Estimated by a model fitted to DFT

1. 3C-silicon carbide, sulfur–tin defect pair (S_C–Sn_C): ML-estimated hybrid DFT (HSE06) binding energy E_b (positive if bound) for Fermi level in the middle of the gap -0.12 eV
2. wurtzite GaN (P63mc), Ba on Ga's site next to interstitial Be: ML-hybrid DFT (HSE06) binding energy E_b (positive if bound) for Fermi level at the conduction band minimum 1.61 eV
3. HfO2 (Pca21), Lu on Hf's site next to Y on Hf's site: ML-estimated hybrid DFT (HSE06) binding energy E_b (positive if bound) for Fermi level at the conduction band minimum -0.16 eV
4. silicon, phosphorus–manganese defect pair (P_Si–Mn_i): estimated hybrid DFT (HSE06) binding energy E_b (positive if bound) for (P_Si-Mn_i)[1+] formed from P_Si[1+] + Mn_i[0] 0.11 eV